The numbers that follow are not calculations or measurements: all are machine-learned estimates of what the specified method would give. Some random noise has been added.

Entry for a single manganese atom replacing W paired with substitutional fluorine on the S site at nearest-neighbour distance in monolayer WS$_2$ (remark: all defects neutral): ML-estimated DFT-HSE06 pair binding energy = about 2.11 eV.
If ML-estimated DFT-r2SCAN is used for Ir (111) on scheelite-structured CaWO$_4$ (001) with fluorine at 6.1 atoms per nm² where the two meet (remark: not checked against measurements), the resulting relaxed adhesion energy (work per area to split the interface, minimized over which surface keeps the impurity) is 0.9 J/m².
What does ML-estimated DFT-HSE06 give for the association energy (neutral pair from neutral constituents, energy cost of separating the pair) of boron in an interstitial position adjacent to a molybdenum substitutional (Bᵢ–Mo_Si) in elemental silicon-I? about 2.67 eV.
Applied to one beryllium atom in place of a host Si atom at the interface between Ti and Si (110) (remark: an idealized interface), ML-estimated DFT-r2SCAN gives the interface segregation energy as about -1.7 eV.
In this work, the trap binding energy (last interstitial only, all species neutral, positive if trapped) for α-Ge containing the Ti_i defect attached to a vacant site bordered by four Si in substitutional positions at the ML-estimated DFT-HSE06 level is 3.0 eV.
Entry for Cr on Si's site next to interstitial F in zinc-blende SiGe (F-43m, an ordered alloy): ML-estimated DFT-HSE06 complex binding energy for neutral pair from neutral constituents (energy released on pairing) = about 1.4 eV.
Entry for the complex formed when interstitial zinc joins a dopant-vacancy complex of composition Te2V in elemental silicon-I: ML-estimated DFT-HSE06 interstitial detachment energy (cost of moving the added interstitial far from the cluster, all species neutral) = 3.74 eV.
The ML-estimated DFT-r2SCAN prediction for the relaxed adhesion energy (work per area to split the interface, minimized over which surface keeps the impurity) of Cu (111) on X1 oxyorthosilicate-structured La$_2$SiO$_5$ (100) with 6.7e14 chlorine atoms per square centimetre trapped beneath the film (remark: not checked against measurements) is 0.3 J/m².
For the binding energy (positive if they attract) (between neutral defects) for oxygen-site bismuth complexed with oxygen-site carbon (Bi_O–C_O) in cuprite (Cu2O), the ML-estimated DFT-HSE06 value is about 0.6 eV.
Within ML-estimated DFT-HSE06, the E_b for neutral defects (energy cost of separating the pair) for a pair made of the Cr interstitial and P replacing Sb in zincblende gallium antimonide comes to 0.9 eV.
